# Learned estimates of DFT results

## PdTe2 contact to 1L α-In2Se3 (tetrahedral In down)
ML-r²SCAN+rVV10 results
unrelaxed work of separation: 0.28 J/m²

## AsIn3O7 in R3m
ML-r²SCAN results
predicted band gap: 1.92 eV

## PtSb2Y6 in P-62m
ML-r²SCAN results
mean linear thermal expansion at 300 K: 11.7 ppm/K

## non-crystalline Nb0.62Si0.33Zr0.05O2.31
ML-r²SCAN+rVV10 results
remark: a learned potential made the glass
Young's modulus: 62 GPa